Estimates from a network trained on simulations for real and hypothetical materials:

At the ML-DFT-HSE06 level, a potassium-on-chlorine antisite in perchlorate of potash (KClO₄) [No. 216] (remark: further charges may be stable) shows a transition level above valence band (+1/0) of 2.43 eV.

At the ML-DFT-HSE06 level, a mercury-on-cadmium antisite in HgCdP₄ [No. 7] (remark: further charges may be stable) shows a transition level above valence band (+1/0) of 0.01 eV.

According to ML-r2SCAN with HSE06 band edges, oxygen-site carbon in strontium molybdate(VI) (SrMoO₄) [No. 88] (remark: further charges may be stable) has a transition level above valence band (+1/0) of 3.35 eV.

According to ML-DD-RSH-CAM, oxygen-site fluorine in BaGeTeO₆ [No. 188] (remark: further charges may be stable) has a transition level above valence band (+1/0) of 5.42 eV.

At the ML-r2SCAN with HSE06 band edges level, sulfur-site germanium in calcium monosulfide (CaS) [No. 225] (remark: further charges may be stable) shows a transition level above valence band (+1/0) of 1.32 eV.

At the ML-r2SCAN+rVV10 with HSE06 band edges level, oxygen-site germanium in magnesium metastannate (MgSnO₃) [No. 11] (remark: further charges may be stable) shows a transition level above valence band (+1/0) of 2.77 eV.

According to ML-DD-RSH-CAM, germanium-site arsenic in chalcopyrite magnesium germanium diphosphide (remark: further charges may be stable) has a transition level above valence band (+1/0) of 1.72 eV.

At the ML-DFT-HSE06 level, mercury-site praseodymium in HgCd₂S₃ [No. 9] (remark: further charges may be stable; 4f levels left out) shows a transition level above valence band (+1/0) of 1.51 eV.

At the ML-r2SCAN with HSE06 band edges level, holmium-site zirconium in HoBiO₃ [No. 15] (remark: further charges may be stable; 4f levels left out) shows a transition level above valence band (+1/0) of 3.38 eV.

At the ML-DFT-HSE06 level, Se on Cl's site in CsTm(SeO3)Cl2 [P21/c] (remark: further charges may be stable; 4f levels left out) shows a transition level above valence band (+1/0) of 2.10 eV.

According to ML-DD-RSH-CAM, arsenic-site tellurium in Ba₉Si₁₀Ge₁₀As₁₄ [No. 15] (remark: further charges may be stable) has a transition level above valence band (+1/0) of 1.11 eV.

At the ML-DFT-HSE06 level, calcium-site praseodymium in CaBi₂Se₄ [No. 63] (remark: further charges may be stable; 4f levels left out) shows a transition level above valence band (+1/0) of 1.22 eV.